Neural-network predictions.

1. Ca8P5H [I-4]: ML-r²SCAN+rVV10 shifted to the HSE06 gap ideal PCE at 0.5 μm absorber thickness (direct transitions only) 11 %
2. PrCuAl3 [Fdd2]: ML-r2SCAN ε2 at 3 eV excluding the intraband (Drude) term 18
3. LuCd2O3 [Immm]: ML-r2SCAN theoretical density 8.9 g/cm3
4. K6Tl2BrCl6F [P4/mmm]: ML-r²SCAN+rVV10 spacing of the two lowest CBs 0.2 eV